Estimates, from a fitted model

"Ca3Ag9Sb5","ML-estimated Young's modulus","54 GPa"
"K₂NAs₂","ML-estimated Debye temperature","217 K"
"HfZnO3","ML-estimated dielectric constant","20"
"CoNaAs₂O₇","ML-estimated band gap","2.96 electron volts"